These calculated values have been blurred a little, so none is exact

| crystal | space group | system | theory | remark | result |
|---|---|---|---|---|---|
| rutile tin(IV) oxide | - | Ga(Sn)-Ga(Sn) | approximate hybrid DFT (HSE06) | the host may rearrange around Ga_Sn–Ga_Sn(+1) | transition level above valence band (+1/0) 0.53 eV |
| baddeleyite-type hafnium(IV) oxide | - | Sn(Hf)-Nb(Hf) | approximate hybrid DFT (HSE06) | - | transition level above valence band (0/-2) 4.42 eV |
| monoclinic zirconium(IV) oxide | - | La(Zr)-Ca(Zr) | approximate hybrid DFT (HSE06) | the host may rearrange around Ca_Zr–La_Zr(-1) | transition level above valence band (-1/-3) 1.87 eV |
| β-gallium sesquioxide | C2/m, no. 12 | Zn(Ga)-C(O) | approximate hybrid DFT (HSE06) | - | transition level above valence band (0/-1) 3.03 eV |
| hexagonal lanthanum sesquioxide | - | V(La)-Hf(La) | approximate hybrid DFT (HSE06) | - | transition level above valence band (0/-2) 1.79 eV |
| wurtzite GaN | P63mc | In on Ga's site next to Li on Ga's site | approximate hybrid DFT (HSE06) | - | transition level above valence band (0/-1) 0.53 eV |
| low quartz (silicon(IV) oxide) | - | V(O)-As(Si) | approximate hybrid DFT (HSE06) | - | transition level above valence band (0/-1) 5.63 eV |
| wurtzite ZnO | P63mc | F on O's site next to N on O's site | approximate hybrid DFT (HSE06) | - | transition level above valence band (+1/0) 0.81 eV |
| MgO (magnesium monoxide) | Fm-3m, no. 225 | N(O) center | approximate hybrid DFT (HSE06) | - | transition level above valence band (+1/0) 1 eV |
| 2H-WSe2 | P63/mmc | W vacancy | approximate hybrid DFT (HSE06) | - | transition level above valence band (-2/-3) 1.34 eV |
| cubic diamond (carbon) | - | H(i)-Be(C) | approximate hybrid DFT (HSE06) | - | transition level above valence band (0/-1) 0.65 eV |
| wurtzite aluminium nitride | - | V(Al)-Si(Al) | approximate hybrid DFT (HSE06) | - | transition level above valence band (+2/+1) 0.26 eV |
| bixbyite In2O3 | Ia-3 | Ga on In's site next to Mo on In's site | approximate hybrid DFT (HSE06) | - | transition level above valence band (+2/+1) 2.87 eV |
| cubic Y2O3 | Ia-3 | F on O's site next to N on O's site | approximate hybrid DFT (HSE06) | - | transition level above valence band (0/-2) 5.36 eV |
| wurtzite beryllium monoxide | - | Li(Be)-B(Be) | approximate hybrid DFT (HSE06) | - | transition level above valence band (+1/0) 0.35 eV |
| HfZrO4 (hafnium zirconate) | Pc, no. 7 | Sc(Hf)-C(O), an ordered alloy | approximate hybrid DFT (HSE06) | - | transition level above valence band (-1/-3) 3.78 eV |
| zinc-blende SiGe | F-43m, no. 216 | V(Ge)-As(Si), an ordered alloy | approximate hybrid DFT (HSE06) | As_Si–v_Ge(0) can rearrange into a lower defect; As_Si–v_Ge(-1) can rearrange into a lower defect | transition level above valence band (0/-1) 0.08 eV |
| β-trisilicon tetranitride | P63/m, no. 176 | Si(N)-P(Si) | approximate hybrid DFT (HSE06) | some electrons of P_Si–Si_N(-3) may be the host's own; some electrons of P_Si–Si_N(-4) may be the host's own; P_Si–Si_N(-4) may not be converged; P_Si–Si_N can rearrange into a lower defect; the host may rearrange around P_Si–Si_N(-4) | transition level above valence band (-3/-4) 5.48 eV |
| argutite (germanium(IV) oxide) | - | V(Ge)-F(O) | approximate hybrid DFT (HSE06) | the host may rearrange around F_O–v_Ge(0); F_O–v_Ge can rearrange into a lower defect | transition level above valence band (0/-2) 1.54 eV |
| molybdenite (moly disulfide) | P63/mmc, no. 194 | F(S)-C(S) | approximate hybrid DFT (HSE06) | at or just beyond a band edge in HSE06 | transition level above valence band (-2/-3) 1.7 eV |
| alpha-Al2O3 | R-3c | Y on Al's site next to Zr on Al's site | approximate hybrid DFT (HSE06) | - | transition level above valence band (+1/0) 5.72 eV |